Surrogate-model predictions

[surrogate DFT-HSE06] WSe2 (P63/mmc), Cr migration by the interstitial mechanism, bulk 2H, charge +2: migration barrier = 1.05 eV